At the ML-DFT-r2SCAN level, Y2Ni3AlSb4 in P-4m2 shows an Im ε_inter at ħω = 1.5 eV of 22.2.
At the ML-DFT-r2SCAN level, Hf2Sc5Zn2CuPd10 in P63mc shows an Im ε_inter at ħω = 1.5 eV of 15.8.
At the ML-DFT-r2SCAN level, C3 N2 Ta8 in C2/m shows an Im ε_inter at ħω = 1.5 eV of 25.7.
At the ML-DFT-r2SCAN level, Cu3 Fe2 Hf2 Nb16 Zn3 in P3m1 shows an Im ε_inter at ħω = 1.5 eV of 36.9.
According to ML-DFT-r2SCAN, Ca2 Pd1 W2 in C2/m has an Im ε_inter at ħω = 1.5 eV of 18.4.
According to ML-DFT-r2SCAN, Al1 Au1 Hf1 in P-62m has an Im ε_inter at ħω = 1.5 eV of 27.5.
At the ML-DFT-r2SCAN level, Be5 Mn4 O4 Pd5 in P312 shows an Im ε_inter at ħω = 1.5 eV of 13.1.
According to ML-DFT-r2SCAN, Au5 Ga4 Sr2 in Fmmm has an Im ε_inter at ħω = 1.5 eV of 22.0.